## P63/mmc Na3Sb(10-11) on P42/nmc ZrO2(100), fit 2
ML-r²SCAN+rVV10 with HSE06 band edges results
valence band offset ΔE_v (positive if lower in ZrO2): 3.60 eV

## P42/mnm MgSb2O6(100) on Fm-3m NaBr(100)
ML-r²SCAN+rVV10 with HSE06 band edges results
valence band offset ΔE_v (positive if lower in NaBr): -1.35 eV

## Pnnm FeSe2(010)/F-43m CdTe(110) heterojunction
ML-r²SCAN+rVV10 with HSE06 band edges results
valence band offset ΔE_v (positive if lower in CdTe): 0.34 eV

## Fm-3m BaO(100)/Fm-3m CsF(100) heterojunction, fit 2
ML-r²SCAN+rVV10 with HSE06 band edges results
valence band offset ΔE_v (positive if lower in CsF): 3.52 eV

## F-43m BAs(110)/P42/mnm MgTa2O6(100) heterojunction
ML-r²SCAN+rVV10 with HSE06 band edges results
valence band offset ΔE_v (positive if lower in MgTa2O6): 3.76 eV

## R-3m Sr3V2O8(0001)/Fd-3m La2Hf2O7(110) heterojunction
ML-r²SCAN+rVV10 with HSE06 band edges results
valence band offset ΔE_v (positive if lower in La2Hf2O7): -0.17 eV

## P63mc BeO(10-10) on I4/mmm Bi2O2Te(101)
ML-r²SCAN+rVV10 with HSE06 band edges results
valence band offset ΔE_v (positive if lower in Bi2O2Te): -4.02 eV

## Pm-3m RbGeI3(110)/I4/mmm Sr3Ti2O7(001) heterojunction
ML-r²SCAN+rVV10 with HSE06 band edges results
valence band offset ΔE_v (positive if lower in Sr3Ti2O7): 0.83 eV

## P213 RuSi(100) on R-3c Al2O3(01-12)
ML-r²SCAN+rVV10 with HSE06 band edges results
valence band offset ΔE_v (positive if lower in Al2O3): 3.93 eV

## P-31m CaSb2O6(10-12) on I4/mmm Ba4As2O(001)
ML-r²SCAN+rVV10 with HSE06 band edges results
valence band offset ΔE_v (positive if lower in Ba4As2O): -4.04 eV

## P42/mnm GeO2(100)/Pna21 BiInO3(100) heterojunction
ML-r²SCAN+rVV10 with HSE06 band edges results
valence band offset ΔE_v (positive if lower in BiInO3): -0.86 eV

## P42/mnm SnO2(100) on Pca21 HfO2(110)
ML-r²SCAN+rVV10 with HSE06 band edges results
valence band offset ΔE_v (positive if lower in HfO2): -0.34 eV

## Cmcm BaZnOS(110)/R-3m RbLuS2(10-14) heterojunction
ML-r²SCAN+rVV10 with HSE06 band edges results
valence band offset ΔE_v (positive if lower in RbLuS2): 0.22 eV

## P63/mmc InGaO3(10-12)/P4/nmm BaHfN2(001) heterojunction
ML-r²SCAN+rVV10 with HSE06 band edges results
valence band offset ΔE_v (positive if lower in BaHfN2): -3.36 eV

## P4mm BaTiO3(110) on Fd-3m ZnAl2S4(111), fit 2
ML-r²SCAN+rVV10 with HSE06 band edges results
valence band offset ΔE_v (positive if lower in ZnAl2S4): -1.79 eV

## P-4m2 InGaP2(100) [zincblende (110)]/Cmc21 Si2N2O(110) heterojunction, fit 2
ML-r²SCAN+rVV10 with HSE06 band edges results
valence band offset ΔE_v (positive if lower in Si2N2O): 1.72 eV